Machine-learning estimates, not calculations

hexagonal AuSn(10-10) grown on rhombohedral PdCoO2(01-15); ML-predicted r2SCAN+rVV10; work of separation: 2.1 J/m²
monoclinic MoTe2(001) grown on cubic ZrW2(111); ML-predicted r2SCAN+rVV10; work of separation: 2 J/m²
orthorhombic PdSi(011) grown on tetragonal TiAl(001); ML-predicted r2SCAN+rVV10; work of separation: 3.7 J/m²
P63/mmc Nb2AlC(0001) on Immm Nb3B4(001); ML-predicted r2SCAN+rVV10; work of separation: 4.5 J/m²
cubic PdCu3(110) grown on cubic InSb(110); ML-predicted r2SCAN+rVV10 (remark: this method failed a lab check: work of separation); work of separation: 2.2 J/m²
cubic TiIr3(110) grown on cubic HfMo2(110); ML-predicted r2SCAN+rVV10; work of separation: 6.5 J/m²
TiN(001) on TaN-ended TaN(11−21) (ε-TaN structure); ML-predicted r2SCAN+rVV10 (remark: this method has passed no lab check, and failed one on pairs that react); work of separation: 2.5 J/m²
R3c ZnSnO3(11-20) on P3121 Te(10-10); ML-predicted r2SCAN+rVV10; work of separation: 0.4 J/m²
cubic LaPt2(111) grown on cubic ScAl3(111); ML-predicted r2SCAN+rVV10; work of separation: 3 J/m²
Hf(0001) on MoN(0001) (δ-MoN structure); ML-predicted r2SCAN+rVV10 (remark: this method has passed no lab check, and failed one on pairs that react); work of separation: 5.4 J/m²
orthorhombic BaSiO3(001) grown on orthorhombic Al4CO4(010); ML-predicted r2SCAN+rVV10; work of separation: 1 J/m²
tetragonal AgAlSe2(101) grown on orthorhombic YCuS2(100); ML-predicted r2SCAN+rVV10; work of separation: 0.5 J/m²
Pm-3n V3Sn(100) on Fm-3m LaTe(100); ML-predicted r2SCAN+rVV10; work of separation: 1.5 J/m²
tetragonal ZnSnAs2(110) grown on hexagonal BN(0001); ML-predicted r2SCAN+rVV10; work of separation: 0.3 J/m²
hexagonal Ti(10-11) grown on rhombohedral Ba3Nb2O8(0001); ML-predicted r2SCAN+rVV10 (remark: this method failed a lab check: work of separation); work of separation: 1.3 J/m²
Fddd BaAu2P4(001) on Fd-3m Si(111); ML-predicted r2SCAN+rVV10; work of separation: 2.1 J/m²
Ru(0001) on LaInO3(001); ML-predicted r2SCAN+rVV10 (remark: this method failed a lab check: a work of adhesion's change between two substrates); work of separation: 2.1 J/m²
hexagonal TiB2(10-12) grown on cubic InP(100); ML-predicted r2SCAN+rVV10 (remark: this method failed a lab check: work of separation); work of separation: 2.9 J/m²
cubic CuS2(110) grown on cubic ScPt(110); ML-predicted r2SCAN+rVV10; work of separation: 3.1 J/m²
hexagonal Sr(10-10) grown on cubic TmAu(100); ML-predicted r2SCAN+rVV10; work of separation: 2 J/m²
cubic Mo3Si(110) grown on hexagonal WC(11-20); ML-predicted r2SCAN+rVV10; work of separation: 5.1 J/m²
Pna21 LiB3O5(100) on Fm-3m GeTe(110); ML-predicted r2SCAN+rVV10; work of separation: 0.5 J/m²
tetragonal MoO2(001) grown on tetragonal HfH2(112); ML-predicted r2SCAN+rVV10; work of separation: 3 J/m²
trigonal La2O2S(0001) grown on orthorhombic Al4CO4(110); ML-predicted r2SCAN+rVV10; work of separation: 1.2 J/m²